Estimated by a model fitted to DFT

Pbcn Mo2C(010) on P-3m1 Mg3Sb2(0001) by ML-predicted r2SCAN+rVV10 (remark: this method failed a lab check: work of separation) -> W_sep 2.4 J m⁻²